Neural-network predictions for real and hypothetical materials (not simulated directly):

Formula	Symmetry	System	Theory	Remark	Result
Ca(001) on C-ended WC(0001) (tungsten carbide structure)	-	-	ML-r²SCAN+rVV10	this method failed a lab check	work of separation (WoS) 3.6 J m⁻²
ZrTe2/1L ZrS2	-	-	ML-r²SCAN+rVV10	-	ideal work of separation (unrelaxed) 0.2 J m⁻²
amorphous Nd0.8Ga0.2O1.5 on 4H-SiC	-	-	ML-r²SCAN with hybrid band edges	a learned potential made the glass; this method failed a lab check; 4f levels left out	conduction band step from 4H-SiC to Nd0.8Ga0.2O1.5 -0.1 eV
(0 0 1) RbTlCrF5 surface	P2/m	from the bulk band edges	ML-HSE06	-	E_vac − E_VBM 6.1 eV
amorphous La0.63Sc0.37O1.5	-	-	ML-r2SCAN	a learned potential made the glass	static relative permittivity 25
Sr2AlGeP	P21/m	Ni on the Al site (NiAl)	ML-HSE06	further charges may be stable	trap level E_t − E_v (0/1-) 0.3 eV
Ho3Lu5Sc2Te15	I222	T/K = 300	ML-r²SCAN+rVV10	-	isotopically pure lattice thermal conductivity 1.3 W/m·K
(1 1 1) Nb2Te4O13 surface	Pc	from the bulk band edges	ML-r²SCAN+U	-	E_vac − E_VBM 7.2 eV
antifluorite potassium telluride	-	-	ML-r²SCAN+rVV10, quasi-harmonic to first order	-	average linear CTE at 300 K (r2SCAN) 24 ppm/°C
Ag(111) coating on Si-terminated W5Si3(110) (W5Si3 structure)	-	-	ML-r²SCAN+rVV10	this method failed a lab check	work of separation (WoS) 2.0 J m⁻²
Ra3Sr2Ga7CuPd2	R-3m	-	ML-r2SCAN	-	ΔH_f -0.5 eV/atom
Ba5V3O12F	Fdd2	-	ML-r2SCAN	-	valence-band hole effective mass 18 m0
Ni4Ag4Te3S2O20	C2/m	T/K = 300	ML-r2SCAN	-	isotopically pure lattice thermal conductivity 1.1 W/m·K
MgSc2Al2Pd6S	C2/m	-	ML-r2SCAN	-	modulus of elasticity in shear 36 GPa
Ca4(CN2)N2	Pnma	-	ML-r2SCAN	-	valence-band hole effective mass 4 m0
Sr5PbSe6	C2/m	-	ML-HSE06	-	estimated E_gap 3.2 eV
orthorhombic Pb2OClF(001) deposited on cubic Si(100)	-	-	ML-r²SCAN+rVV10 with HSE06 band edges	-	valence band step from Si to Pb2OClF -2.3 eV
(10-10) neodymium dioxymonocyanamide surface	P-3m1	from the bulk band edges	ML-r2SCAN	4f levels left out	E_vac − E_VBM 5.6 eV
Mg3In11	Immm	-	ML-r2SCAN	without LO-TO splitting	maximum zone-center phonon frequency (no LO-TO splitting) 195 cm^-1
(0 0 1) Ba5SnS6 surface	C2/m	-	ML-r²SCAN+rVV10	-	E_vac − E_VBM 4.0 eV
RaBi6O4(PO4)4	P-1	-	ML-HSE06	-	static dielectric constant 33
amorphous Cu0.78H0.18N0.04 (density 2.162 g/cm³)	-	-	ML-r2SCAN	a learned potential made the glass	static relative permittivity 16
Ba(110) on SnO2(101) (rutile structure)	-	-	ML-r²SCAN+rVV10 with HSE06 band edges	-	barrier height Φ_Bn -0.6 eV
amorphous Ti53Si47 oxide	-	-	ML-r²SCAN with HSE06's shift	a learned potential made the glass; this method failed a lab check	estimated optical gap E_opt from Tauc extrapolation 4.5 eV
Sr2NpPuO6	P21/c	-	ML-r2SCAN	-	valence-band hole effective mass 5 m0
(1 1 -1) ZnS2O5 surface	C2/c	from the bulk band edges	ML-HSE06	-	E_vac − E_VBM 7.6 eV
Sc5Pt4In	P4/mmm	-	ML-r2SCAN	-	estimated E_gap 0.0 eV
CuPd(110) coating on YAlO3(001) (orthorhombic perovskite structure)	-	-	ML-r²SCAN+rVV10	this method failed a lab check	work of separation (WoS) 1.5 J m⁻²
IrTe2/1L PtSe2	-	-	ML-r²SCAN+rVV10 with HSE06 band edges	this method failed a lab check	barrier height Φ_Bn 0.8 eV
UAgGePd4Pt6	P-3m1	-	ML-r2SCAN	-	ħω_p 3.5 eV
NaAuSe4	P21/m	-	ML-r2SCAN	-	m_e* 0.5 m0
rhodium	Cmce	dilute Ge impurity	ML-r²SCAN+rVV10	-	solution enthalpy referenced to the pure solute element -0.8 eV